Output of a DFT surrogate for known or invented materials (not simulated directly):

We ran ML-r2SCAN on Fr3Ta2NbV6O24 (P-3) and found that its effective mass of electrons is 1.9 m₀.

We ran ML-r2SCAN+rVV10 on Ta2Tl6SO7 (P4/n) and found that its effective mass of electrons is 0.6 m₀.

When Ca2FeO3F (P4/nmm) is calculated with ML-r2SCAN+U+rVV10, the effective mass of electrons is 23 m₀.

We ran ML-r2SCAN on FrCsSn2As2 (P63mc) and found that its effective mass of electrons is 0.18 m₀.

We ran ML-r2SCAN on Fr3Cs2KAgF8 (C2/m) and found that its effective mass of electrons is 12 m₀.

We ran ML-r2SCAN on Cs2PtC2H2 (C2/m) and found that its effective mass of electrons is 0.6 m₀.

We ran ML-r2SCAN on La2Cr2O9 (P1) and found that its effective mass of electrons is 13 m₀.

When Ta3Sb(PO4)6 (P1) is calculated with ML-r2SCAN, the effective mass of electrons is 7 m₀.

We ran ML-r2SCAN on CsNaTaVN4 (Cc) and found that its effective mass of electrons is 1.2 m₀.

When NaCuVF7 (C2/c) is calculated with ML-r2SCAN+U, the effective mass of electrons is 13 m₀.

When LaMn2Re2Sb3MoO21 (P1) is calculated with ML-r2SCAN+U, the effective mass of electrons is 4 m₀.

When Fr2Ba2Zn6SnAs2O14 (P-1) is calculated with ML-r2SCAN, the effective mass of electrons is 0.8 m₀.

When CaCu(HF2)F4 (P-1) is calculated with ML-r2SCAN, the effective mass of electrons is 12 m₀.

We ran ML-r2SCAN+rVV10 on H26C27S3N2Cl2O4 (P1) and found that its effective mass of electrons is 11 m₀.

We ran ML-r2SCAN+rVV10 on CaCdCu4S6Cl4O16 (P2/c) and found that its effective mass of electrons is 9 m₀.

When C7H6N2S3 (P21/c) is calculated with ML-r2SCAN, the effective mass of electrons is 5 m₀.

When GaAsHBr (P3m1) is calculated with ML-r2SCAN+rVV10, the effective mass of electrons is 0.16 m₀.

We ran ML-r2SCAN+U on Y2NiTiO6 (P21/c) and found that its effective mass of electrons is 5 m₀.

We ran ML-r2SCAN on Ba8Sc2Mo14O53 (P-1) and found that its effective mass of electrons is 15 m₀.

When BeCrZrO6 (P312) is calculated with ML-r2SCAN+U, the effective mass of electrons is 2.1 m₀.

When C20H16ZnN6O10 (P-1) is calculated with ML-r2SCAN+rVV10, the effective mass of electrons is 9 m₀.

When NH4ZnPS4 (Pna21) is calculated with ML-r2SCAN, the effective mass of electrons is 1.4 m₀.

We ran ML-r2SCAN+rVV10 on SrZnSe2 (I-42d) and found that its effective mass of electrons is 0.23 m₀.

We ran ML-r2SCAN+U on MnTiWO6 (P-31c) and found that its effective mass of electrons is 3 m₀.